tetragonal ZnSiAs2 (space group I-42d), Li on the Zn site (LiZn)
functional: ML-r2SCAN with HSE06 band edges
remark: further charges may be stable
acceptor ionization energy (0/-1): 0.03 eV

film of cubic LiBr (100) on rhombohedral RbHoO2 (0001), lattice match 2
functional: ML-r2SCAN+rVV10 with HSE06 band edges
remark: 4f levels left out
ΔE_v (LiBr relative to RbHoO2): -4.70 eV